Surrogate-model predictions

formula; method; remark; work of separation [J/m²]
HgCdTe2(100) [zincblende (110)]/orthorhombic strontium zirconate (001); ML-r2SCAN+rVV10; -; 0.6
P6/mmm YCo5(0001) on Pm-3m RuAl(110); ML-r2SCAN+rVV10; -; 4.1
calcium peroxide (001)/magnesium antimonide (0001); ML-r2SCAN+rVV10; -; 2.2
Si3Ge(112) [diamond structure (110)]/calcium bromide (010); ML-r2SCAN+rVV10; -; 0.6
Pnnm InS(010) on R-3c NdAlO3(10-11); ML-r2SCAN+rVV10; -; 0.8
scandium arsenide (100)/Hf3Te2(001); ML-r2SCAN+rVV10; -; 0.6
In4Sn3O12(001)/BaMg2Sb2(0001); ML-r2SCAN+rVV10; -; 2
P42/nmc ZrO2(101) on Fd-3m MgRh2O4(111); ML-r2SCAN+rVV10; -; 1.4
I4/mmm Pt2Si(101) on P-3m1 TiTe2(0001); ML-r2SCAN+rVV10; -; 1
diniobium carbide (100)/magnesium fluoride (110); ML-r2SCAN+rVV10; this method failed a lab check: work of separation; 1
nickel diantimonide (010)/niobium arsenide (103); ML-r2SCAN+rVV10; -; 1.3
tantalum nitride (10-10) (P-6m2)/indium(001); ML-r2SCAN+rVV10; -; 1.1
I-42m Cu2ZnGeSe4(001) on P4/nmm SrTiN2(001); ML-r2SCAN+rVV10; -; 1.1
ditantalum boride (001)/yttrium diboride (11-20); ML-r2SCAN+rVV10; -; 3.5
titanium aluminide (101)/fcc cobalt(100); ML-r2SCAN+rVV10; -; 4.9
praseodymium oxyiodide (001)/silicon(100); ML-r2SCAN+rVV10; -; 0.4
PdGa(100)/rubidium tetrafluoroaluminate (100); ML-r2SCAN+rVV10; this method failed a lab check: work of separation; 0.4
P6422 TaSi2(0001) on I4/m Ta4N5(100); ML-r2SCAN+rVV10; -; 2.9
AgLaOS(001)/bismuth indate (110); ML-r2SCAN+rVV10; -; 0.8
neodymium aluminate (10-11)/c-BN(111)A; ML-r2SCAN+rVV10; -; 2.6
iridium oxide (110)/Zr5Te4(110); ML-r2SCAN+rVV10; -; 2.6
titanium ditelluride (0001)/titanium diantimonide (101); ML-r2SCAN+rVV10; -; 0.6
palladium silicide (11-21)/ZrMo2(111); ML-r2SCAN+rVV10; -; 4.4
Cu3Au(111)/lanthanum gallate (110); ML-r2SCAN+rVV10; this method failed a lab check: work of separation; 0.9
tantalum diboride (10-11)/iron monoboride (210); ML-r2SCAN+rVV10; -; 3
tantalum carbide (100)/bismuth trifluoride (010); ML-r2SCAN+rVV10; this method failed a lab check: work of separation; 0.9
germanium monosulfide (100)/Te2SO7(110); ML-r2SCAN+rVV10; -; 0.3
tin(100)/MnP-type palladium monosilicide (011); ML-r2SCAN+rVV10; this method has passed no lab check, and failed one on pairs that react; 1.5
Ta3AlC2(0001)/VIr3(111); ML-r2SCAN+rVV10; -; 6
LaGa2(0001)/RbHoSe2(0001); ML-r2SCAN+rVV10; this method failed a lab check: work of separation; 0.6
P63/mmc Pt2B(0001) on Imm2 Cu2SnTe3(101); ML-r2SCAN+rVV10; -; 1.9
calcium selenide (100)/barium tritelluride (001); ML-r2SCAN+rVV10; -; 0.3